# Surrogate-model predictions for possibly hypothetical materials (not first-principles results)

At the ML-r2SCAN+U on a learned potential's paths level, Fᵢ migration in NaFe₃Al₆Sn₆O₃₀B₃F (space group R3m) (ion charge: -1, path: the easiest) shows a diffusion energy barrier of 1.55 eV.
According to ML-r2SCAN meta-GGA, the Pt₃Si/AlGaAs₂(110) contact has an interface energy of 0.22 J m⁻².
At the ML-r2SCAN meta-GGA level, a neutral N vacancy in La3AgN (space group Cmcm) (N-rich) shows an energy of formation of 3.41 eV.
According to ML-r2SCAN with hybrid band edges, a-Y₂Hf₂O₇ in contact with SiGe₃ (remark: a learned potential made the glass; this method failed a lab check) has an electron tunneling barrier of 2.39 eV.
At the ML-r2SCAN meta-GGA level, Ga₂In₃Ba (space group C2/m) shows an unscreened plasma frequency of 3.79 eV.
According to ML-r2SCAN with HSE06's shift, amorphous 67Ta₂O₅·24Ga₂O₃·9Y₂O₃ (remark: a learned potential made the glass; this method failed a lab check) has an estimated Tauc optical gap of 4.81 eV.
According to ML-r2SCAN meta-GGA, Ti₃Sr₂O₈ (space group C2/m) (remark: without LO-TO splitting) has a highest phonon wavenumber at q = 0 (without LO–TO splitting) of 689 1/cm.
At the ML-HSE06 hybrid DFT level, an Au_P center in Mg₃CsPTe₂ (space group P4₂/mmc) (remark: further charges may be stable) shows a trap level Et − Ev (+1/0) of 0.45 eV.
At the ML-r2SCAN meta-GGA level, Rh3PtB (space group C2/m) shows a shear modulus of 72 GPa.
According to an ML model of a dielectric-dependent hybrid with spin–orbit coupling, KTa0.5Nb0.5O3/KTa0.5Sb0.5O3 on LaInO3(001) (remark: this method failed a lab check) has a VBO (KTa₀.₅Nb₀.₅O₃ − KTa₀.₅Sb₀.₅O₃) of 0.41 eV.
According to ML-r2SCAN+rVV10 with HSE06 band edges, Ti(0001) on BeAl₂O₄(101) has a barrier height ΦBn of 3.66 eV.
According to ML-r2SCAN+rVV10 with HSE06 band edges, the PdBi₂/ZrS₃ monolayer junction (remark: this method failed a lab check) has a barrier height ΦBn of 0.06 eV.
According to ML-HSE06 with spin–orbit coupling, the interface of GaAs₁₋ₓPₓ (x = 0.625) with GaAs₁₋ₓPₓ (x = 0.125), coherently strained to (001)-oriented Si (remark: this method failed a lab check) has a VBO (GaAs₀.₃₇₅P₀.₆₂₅ − GaAs₀.₈₇₅P₀.₁₂₅) of -0.30 eV.
According to ML-r2SCAN meta-GGA, one lanthanum and one boron atom with their lattice sites swapped in La₅O₉B (space group Cmc2₁) (charge: 0) has an energy cost of swapping two nearby atoms of 3.30 eV.
At the ML-r2SCAN+rVV10 with HSE06 band edges level, an I_Se center in indium(II) selenide (space group P6₃/mmc) (remark: further charges may be stable) shows a trap level Et − Ev (+1/0) of 1.18 eV.
According to ML-r2SCAN+rVV10 with HSE06 band edges, Pt(111) on rutile-structured TiO₂(110) has a barrier height ΦBn of 0.74 eV.